Machine-learning estimates, not calculations

CuAu(101) on HfO2(111) (baddeleyite structure) / surrogate r2SCAN+rVV10 (remark: this method failed a lab check: a work of adhesion's change between two substrates) / work of separation: 0.89 J/m²
Ru(10-11) deposited on Al2TiO5(010) / surrogate r2SCAN+rVV10 (remark: this method failed a lab check: work of separation) / work of separation: 1.39 J/m²
Pm-3m HoRh(110) on I41/amd ZrSiO4(110) / surrogate r2SCAN+rVV10 (remark: this method failed a lab check: work of separation) / work of separation: 1.47 J/m²
PdSi(101) deposited on TiO2(110) (P4_2/mnm) / surrogate r2SCAN+rVV10 (remark: this method failed a lab check: work of separation) / work of separation: 0.99 J/m²